Approximate values from a learned model for real and hypothetical materials

ML-DFT (r2SCAN) predicts that the (1 0 0) face of TiNiCuSn (F-43m) has a r²SCAN adsorption energy of H of -0.66 eV.